# Learned estimates of DFT results for known or invented materials

Formula  Functional  Remark  Effective work function [eV]
crystalline W3HfC4 on amorphous SiO2  ML-r²SCAN  a learned potential made the glass; this method failed a lab check  4.06
AgNi on amorphous Al2O3 with 7 O/nm² between them  ML-r²SCAN  a learned potential made the glass; this method failed a lab check  5.82
Nb3Be gate electrode on a-Al2O3  ML-r²SCAN  a learned potential made the glass; this method failed a lab check  3.89
Al3Ru gate electrode on a-HfO2  ML-r²SCAN  a learned potential made the glass; this method failed a lab check  3.47
Ti3Pt gate electrode on a-SiO2  ML-r²SCAN  a learned potential made the glass; this method failed a lab check  3.82
crystalline Ti3MnAl4 gate electrode on a-Al2O3  ML-r²SCAN  a learned potential made the glass; this method failed a lab check  3.80
Nb3Al gate electrode on a-SiO2  ML-r²SCAN  a learned potential made the glass; this method failed a lab check  3.98
crystalline Ag3AuN4 gate electrode on a-ZrO2  ML-r²SCAN  a learned potential made the glass; this method failed a lab check  4.28
Cr3In gate electrode on a-SiO2  ML-r²SCAN  a learned potential made the glass; this method failed a lab check  4.17
Tc3Ta gate electrode on a-ZrO2  ML-r²SCAN  a learned potential made the glass; this method failed a lab check  4.14
TaAl on amorphous HfSiO4  ML-r²SCAN  a learned potential made the glass; this method failed a lab check  4.03
Ru3Ca gate electrode on a-Al2O3, with 7 O/nm² at the interface  ML-r²SCAN  a learned potential made the glass; this method failed a lab check  3.74
Ti3Re on amorphous Al2O3  ML-r²SCAN  a learned potential made the glass; this method failed a lab check  3.66
Y3Al gate electrode on a-SiO2  ML-r²SCAN  a learned potential made the glass; this method failed a lab check  3.25
CaMn on amorphous ZrO2  ML-r²SCAN  a learned potential made the glass; this method failed a lab check  3.53
Al3Ti gate electrode on a-HfO2, with 7 O/nm² at the interface  ML-r²SCAN  a learned potential made the glass; this method failed a lab check  3.53